Surrogate-model predictions

CrVO4-type InVO4 (010)/trigonal CaZn2P2 (0001) | surrogate r2SCAN+rVV10 | work of separation W_sep: 0.79 J/m²
scheelite-type CaWO4 (112)/cubic Xe (111) | surrogate r2SCAN+rVV10 | work of separation W_sep: 0.17 J/m²
cubic C (100)/cubic CsPbBr3 (110) | surrogate r2SCAN+rVV10 | work of separation W_sep: 0.65 J/m²
tetragonal TiAl3 (101)/rhombohedral Bi (01-12) | surrogate r2SCAN+rVV10 | work of separation W_sep: 1.86 J/m²
P-3m1 PtTe2(0001) on I4/mcm AgAuF4(112) | surrogate r2SCAN+rVV10 (remark: this method failed a lab check: work of separation) | work of separation W_sep: 0.49 J/m²
P6/mmm ThNi2(10-10) on I4/mmm La2O2Te(102) | surrogate r2SCAN+rVV10 (remark: this method failed a lab check: work of separation) | work of separation W_sep: 1.23 J/m²
cubic Laves phase YRh2 (100)/orthorhombic AlGaN2 (100) [wurtzite (11-20)] | surrogate r2SCAN+rVV10 (remark: this method failed a lab check: work of separation) | work of separation W_sep: 2.65 J/m²
orthorhombic Pt2Ge3 (100)/orthorhombic HfSi (001) | surrogate r2SCAN+rVV10 | work of separation W_sep: 2.98 J/m²
Fm-3m Pt(100) on P-4m2 InGaP2(112) [zincblende (110)] | surrogate r2SCAN+rVV10 (remark: this method failed a lab check: work of separation) | work of separation W_sep: 3.5 J/m²
pyrite CuS2 (100)/tetragonal BaTiO3 (100) | surrogate r2SCAN+rVV10 (remark: this method failed a lab check: work of separation) | work of separation W_sep: 0.71 J/m²
rhombohedral AgScO2 (01-12)/orthorhombic SrSnO3 (010) | surrogate r2SCAN+rVV10 | work of separation W_sep: 1.22 J/m²
cubic NbC (100)/rhombohedral CaPdF6 (11-20) | surrogate r2SCAN+rVV10 (remark: this method failed a lab check: work of separation) | work of separation W_sep: 2.3 J/m²